Learned estimates of DFT results for real and hypothetical materials (not simulated directly):

At the ML-r2SCAN+rVV10 level, a-Sb48Te18Se25S9 (at.%) (remark: a learned potential made the glass) shows a density of 5.44 g/cc.
According to ML-r2SCAN+rVV10, amorphous Hf55Sc38Ge7 oxynitride with 25% N (remark: a learned potential made the glass) has a density of 7.42 g/cc.